{"formula": "CaLa3Si4Ir2Ru2", "sg": "#72", "xc": "ML-r2SCAN", "reflectance (650 nm) [%]": 45.7}